# Machine-learning estimates for materials that may not exist (not calculations)

[ML-r2SCAN meta-GGA] La2Zn3AsRh4 (space group P2), (021) surface: r²SCAN ΔE_ads(C) = 2.39 eV
[an ML model of the study of adsorption in HSE06 (starting from r2SCAN's structures)] Sn5Ir3Ca2(510) (space group Cmc2_1): E_ads of CH3 (HSE06) = 0.53 eV